Neural-network predictions for known or invented materials:

HfZrO₄(101) slab [P2₁2₁2₁, orthorhombic], from the bulk band edges by ML-HSE06 → ionization potential 7.73 eV
ZnNi₄Na [F4̄3m, cubic], Ni vacancy migration, path: the easiest by ML-r²SCAN on a learned potential's paths → migration barrier 0.84 eV